Machine-learning estimates, not calculations

Within ML-estimated r2SCAN+rVV10, the LiI(110)/SiO2(100) (P41212) interface is found to have a work of separation per unit area of 1.2 J m-2. Within ML-estimated r2SCAN+rVV10, P6322 Ni3N(11-21) on P6/mmm YCu5(10-10) is found to have a work of separation per unit area of 3.7 J m-2.